Every entry in this file is a machine-learned estimate of what the listed functional would return, not a calculated or measured result. Some random noise has been added.

Surrogate HSE06 | a single SbV defect in Si with the Zr interstitial attached | trapping energy (energy released when the neutral cluster binds one more neutral interstitial) | 3.19 eV
Property: relaxed work of adhesion; system: Zr(0001) on FeB-type TiSi(110) with 6.7 atoms/nm² of Si where the two meet (remark: not checked against measurements); surrogate r2SCAN value: 2.9 J/m2.
Our surrogate r2SCAN+rVV10 estimate of the interfacial work of separation for Ru(0001)/LiTaO3(10-10) (lithium niobate structure) with 7.1e14 atoms/cm² of S between film and substrate (remark: this method failed a lab check: a work of adhesion's change between two substrates) is about 0.49 J/m2.
The surrogate HSE06 trap binding energy (last interstitial only, all species neutral, positive if trapped) for the vacancy-centred Al2V cluster in Ge (Fd-3m) with interstitial Cl attached is 3.9 eV.
Evaluating the neutral-pair binding energy (positive when the pair is more stable than its separate neutral parts) for the Cr_i defect and the Nb-on-Si substitution side by side in SiGe (F-43m) with surrogate HSE06 gives 1.66 eV.
Estimated work of separation (relaxed separated slabs minus the joined interface, per unit area, with the impurity on its preferred side) for the Sb(0001)/Ti-ended Ti2SnC(0001) (211 MAX structure) interface after the addition of H at 3/4 monolayer coverage (remark: this method has passed no lab check, and failed one on pairs that react) (surrogate r2SCAN+rVV10): about 1.6 J/m².
The surrogate HSE06 data give the binding energy (cost of moving the two defects far apart, all species neutral) for Au at a site normally held by Si in the first coordination shell of a single Si vacancy in α-quartz SiO2 as 2.88 eV.
Next is W(110)/ZrC(001) (rock salt structure) with C at 0.17 monolayer coverage between film and substrate (remark: not checked against measurements), where surrogate r2SCAN puts the relaxed adhesion energy (work per area to split the interface, minimized over which surface keeps the impurity) at 3.59 J/m2.
In the case of the O_C substitutional defect and substitutional vanadium in adjacent positions in the diamond lattice, the neutral-pair binding energy from surrogate HSE06 is 4.0 eV.
In surrogate HSE06, the pair binding energy (neutral charge states, negative if unbound) associated with one Ca atom in place of a host Si atom and vanadium at an interstitial site on neighbouring sites in SiGe, ordered as zinc blende (the real alloy is random) is about 2.1 eV.
The bulk-to-interface segregation energy that surrogate r2SCAN assigns to the Pd interstitial at the interface that Si(001) forms with amorphous HfTiO4 (remark: an idealized interface; a learned potential made the glass) is -0.64 eV.
For a single Cr interstitial held at a vacancy whose nearest neighbours include four In in germanium, surrogate HSE06 gives the neutral-interstitial binding energy as about 1.4 eV.
